ML-r²SCAN gives Mg4BeNb12Ga16Ag13 in F222 a highest plasma frequency ω<sub>p</sub> in any direction of 2.72 eV.